A machine-learned model estimated all of the following values to approximate the stated functional; they are not calculations or measurements. Some random noise has been added.

For the bulk-to-interface transfer energy (dopant energy at the best interface site minus that in the semiconductor) for an extra iron atom between lattice sites at the junction of TiPt3 and Si (100) (remark: an idealized interface), the estimated r2SCAN value is -1.61 eV.
[estimated r2SCAN] The bulk-to-interface segregation energy for an extra tungsten atom between lattice sites placed at the Sc-on-SiGe (110) interface (remark: an idealized interface) is about -1.9 eV.
The entry for Pt3In (relaxed from COD 9009698) on Si (110) with interstitial oxygen at the interface (remark: an idealized interface) records the estimated r2SCAN interface segregation energy (referenced to the dopant inside the semiconductor, negative if the best interface site attracts it) as -0.30 eV.
The table lists the estimated r2SCAN segregation energy per atom (most stable interface position minus a position inside the semiconductor) for the P_Si substitutional defect sitting between the ScCu film and the Si (100) surface (remark: an idealized interface) as -0.71 eV.
Question: For a substitutional phosphorus atom at the interface of Nb on Si (110) (remark: an idealized interface), what is the segregation energy (negative when the best interface site is more stable than a site inside the semiconductor) in estimated r2SCAN? Answer: -1.3 eV.
At the estimated r2SCAN level, the segregation energy (best interface site versus semiconductor bulk, negative values favour pile-up) for a single hafnium interstitial at the interface between PtSi and Ge (110) (remark: an idealized interface) is about -2.92 eV.
For vanadium at an interstitial site at the interface between V3Sn (relaxed from COD 1540204) and Si (110) (remark: an idealized interface), the dopant segregation energy (positive if the dopant prefers the semiconductor interior to every interface site) expected from estimated r2SCAN is -2.7 eV.
If you need the dopant segregation energy for tellurium on a host lattice site at an interface site in the TiB/Si (110) stack (remark: an idealized interface), estimated r2SCAN gives -1.90 eV.
Estimated r2SCAN puts the segregation energy per atom (most stable interface position minus a position inside the semiconductor) for iron at an interstitial site placed at the NiGe-on-SiGe (100) interface (remark: an idealized interface) at -1.7 eV.
Evaluating the segregation energy (best interface site versus semiconductor bulk, negative values favour pile-up) for interstitial oxygen sitting between the Sc5Si3 film and the Si (111) surface (remark: an idealized interface) with estimated r2SCAN gives -0.44 eV.
We report the estimated r2SCAN interface segregation energy for a substitutional selenium atom at the Ge (110) face beneath a layer of Ni3Ge (remark: an idealized interface) as -1.98 eV.
